Estimated by a model fitted to DFT

When the Cl-Be pair (Cl$_{\mathrm{C}}$–Be$_{\mathrm{i}}$) in zinc-blende silicon carbide is calculated with ML-predicted hybrid DFT (HSE06), the binding energy (positive if they attract) (between neutral defects) is 0.93 eV.

When migration of the Ag interstitial in polar orthorhombic hafnium dioxide (q = +2) is calculated with surrogate hybrid DFT (HSE06), the migration barrier is 1.71 eV.